Machine-learning estimates, not calculations

estimated r2SCAN+rVV10 run on KBr(110) (Fm-3m)/BaZnOS(110) (Cmcm) interface finished: ideal work of separation (W_sep) = 0.7 J/m²
estimated r2SCAN+rVV10 run on Pm-3m PaIr3(110) on Fd-3m ZnAl2O4(110) (remark: this method failed a lab check: work of separation) finished: ideal work of separation (W_sep) = 2.2 J/m²
estimated r2SCAN+rVV10 run on LiAlGe(110) (F-43m)/PbSe(100) (Fm-3m) interface finished: ideal work of separation (W_sep) = 0.7 J/m²
estimated r2SCAN+rVV10 run on NdCd(100) (Pm-3m)/Ti₈C₅(01-12) (R-3m) interface finished: ideal work of separation (W_sep) = 2.2 J/m²
estimated r2SCAN+rVV10 run on RuAl(110) (Pm-3m)/Ag₃AsSe₃(11-20) (R3c) interface (remark: this method failed a lab check: work of separation) finished: ideal work of separation (W_sep) = 1.9 J/m²
estimated r2SCAN+rVV10 run on Cmcm HfGe2(010) on Pm-3m TmIn3(110) finished: ideal work of separation (W_sep) = 2 J/m²
estimated r2SCAN+rVV10 run on LaFeO₃(100) (Pnma)/CaSnO₃(10-14) (R-3) interface finished: ideal work of separation (W_sep) = 2.1 J/m²
estimated r2SCAN+rVV10 run on Nb₃Sn(110) (Pm-3n)/Pd(110) (Fm-3m) interface finished: ideal work of separation (W_sep) = 5.3 J/m²
estimated r2SCAN+rVV10 run on ScS(100) (Fm-3m)/W(110) (Pm-3n) interface finished: ideal work of separation (W_sep) = 2.4 J/m²
estimated r2SCAN+rVV10 run on AuSn(10-11) (P6₃/mmc)/CoGa(110) (Pm-3m) interface finished: ideal work of separation (W_sep) = 2.2 J/m²
estimated r2SCAN+rVV10 run on W(110) on Ta-ended Ta2B(001) (CuAl2 structure) (remark: this method has passed no lab check, and failed one on pairs that react) finished: separation work = 5.9 J/m²
estimated r2SCAN+rVV10 run on HfGe₂(021) (Cmcm)/AgCuS(010) (Cmcm) interface (remark: this method failed a lab check: work of separation) finished: ideal work of separation (W_sep) = 1.4 J/m²
estimated r2SCAN+rVV10 run on Ru(10-10) (P6₃/mmc)/IrGe₄(0001) (P3₁21) interface finished: ideal work of separation (W_sep) = 3.8 J/m²
estimated r2SCAN+rVV10 run on TiNiSn(110) (F-43m)/NbFeSb(110) (F-43m) interface finished: ideal work of separation (W_sep) = 4.6 J/m²
estimated r2SCAN+rVV10 run on I4/mmm Pt2Si(101) on I4122 CdAs2(100) (remark: this method failed a lab check: work of separation) finished: ideal work of separation (W_sep) = 1.4 J/m²
estimated r2SCAN+rVV10 run on LaCu₂(0001) (P6/mmm)/BaWO₄(101) (I4₁/a) interface (remark: this method failed a lab check: work of separation) finished: ideal work of separation (W_sep) = 0.7 J/m²
estimated r2SCAN+rVV10 run on Pt₂Ge(10-10) (P-62m)/FeS₂(100) (Pa-3) interface (remark: this method failed a lab check: work of separation) finished: ideal work of separation (W_sep) = 1.6 J/m²
estimated r2SCAN+rVV10 run on MgB₂(0001) (P6/mmm)/ZrW₂(111) (Fd-3m) interface finished: ideal work of separation (W_sep) = 7.8 J/m²
estimated r2SCAN+rVV10 run on P42/mmc PtS(100) on P-3m1 Ge2As2Te5(0001) finished: ideal work of separation (W_sep) = 1.1 J/m²
estimated r2SCAN+rVV10 run on P6/mmm VB2(10-11) on P63/mmc ScTe(10-11) finished: ideal work of separation (W_sep) = 2.5 J/m²
estimated r2SCAN+rVV10 run on NbP(001) (I4₁md)/Nb₂₁S₈(100) (I4/m) interface finished: ideal work of separation (W_sep) = 4.2 J/m²
estimated r2SCAN+rVV10 run on R-3c IrF3(10-14) on Fm-3m LaN(100) finished: ideal work of separation (W_sep) = 3.1 J/m²
estimated r2SCAN+rVV10 run on Pd(111) on an Al-ended V₂AlC(0001) substrate (remark: this method has passed no lab check, and failed one on pairs that react) finished: separation work = 4.9 J/m²
estimated r2SCAN+rVV10 run on BaMoO₃(111) (Pm-3m)/SiGe(110) (F-43m) interface (remark: this method failed a lab check: work of separation) finished: ideal work of separation (W_sep) = 2.8 J/m²
estimated r2SCAN+rVV10 run on PtCoO₂(0001) (R-3m)/Nb₃Ge(111) (Pm-3n) interface finished: ideal work of separation (W_sep) = 6 J/m²
estimated r2SCAN+rVV10 run on Hf(0001) on an Al-ended V₂AlC(0001) substrate (remark: this method has passed no lab check, and failed one on pairs that react) finished: separation work = 3.6 J/m²
estimated r2SCAN+rVV10 run on I4/mmm NbGa3(101) on P-3m1 Ta2C(01-11) finished: ideal work of separation (W_sep) = 3.3 J/m²
estimated r2SCAN+rVV10 run on Y(0001) on a MoSi-ended Mo₃Si(001) substrate (remark: this method has passed no lab check, and failed one on pairs that react) finished: separation work = 3.2 J/m²
estimated r2SCAN+rVV10 run on NbP(001) (I4₁md)/HfO₂(010) (Pbca) interface (remark: this method failed a lab check: work of separation) finished: ideal work of separation (W_sep) = 3.1 J/m²
estimated r2SCAN+rVV10 run on NdPt₂(110) (Fd-3m)/MgGeN₂(010) (Pna2₁) interface (remark: this method failed a lab check: work of separation) finished: ideal work of separation (W_sep) = 2.2 J/m²
estimated r2SCAN+rVV10 run on R-3m PdCoO2(0001) on Fd-3m Bi2Ir2O7(111) finished: ideal work of separation (W_sep) = 3.1 J/m²
estimated r2SCAN+rVV10 run on NiS(11-20) (R3m)/TaRu(101) (P4/mmm) interface finished: ideal work of separation (W_sep) = 3.2 J/m²